To the reader: each result here is what a machine-learned model estimates the named functional would give, not a calculation or measurement. Some random noise has been added.

With the ML-predicted r2SCAN+rVV10 functional, the impurity-modified work of separation for Pb(001)/Si-terminated A15-type Mo3Si(110) with C at 6.0 atoms per nm² between film and substrate (remark: this method has passed no lab check, and failed one on pairs that react) works out to about 1.1 J/m².
We consider an overlayer of Bi(0001) on tugarinovite-type MoO2(-101) with F at 2.25 monolayer coverage at the buried interface (remark: not checked against measurements), for which the ML-predicted r2SCAN relaxed separation work (lower of the values for leaving the impurity on the film or on the substrate) is about 0.6 J/m².
Our ML-predicted HSE06 estimate of the E$_{b}$ (positive if bound) for neutral defects for the complex formed by substitutional lanthanum on the zirconium site and an oxygen interstitial in zircon-type ZrSiO$_{4}$ is about 0.91 eV.
Note on the C-Ni pair (C_i–Ni_i) in α-germanium: E_bind for neutral defects (energy cost of separating the pair) with ML-predicted HSE06 is 1.3 eV.
With the ML-predicted r2SCAN functional, the bulk-to-interface transfer energy (dopant energy at the best interface site minus that in the semiconductor) for an interstitial Cr atom in the interfacial region of a-Al0.6Si0.4O1.7/Si(100) (remark: an idealized interface; a learned potential made the glass) works out to about -0.2 eV.
ML-predicted HSE06 predicts the pairing energy for neutral defects (positive if bound) for a pair made of the vanadium interstitial and palladium substituting for germanium in zinc-blende Si0.5Ge0.5 (chemically ordered alloy) to be 2.02 eV.
Property: dopant segregation energy (positive if the dopant prefers the semiconductor interior to every interface site); system: Au at an interstitial site at the buried interface of Rh-covered Si(100) (remark: an idealized interface); ML-predicted r2SCAN value: -2.2 eV.
In the ML-predicted r2SCAN description of the Bi(0001)/ZrO2(001) (baddeleyite type) stack with 12.1 atoms of Cl per square nanometre between the layers (remark: not checked against measurements), the relaxed work of separation is about 0.02 J/m².
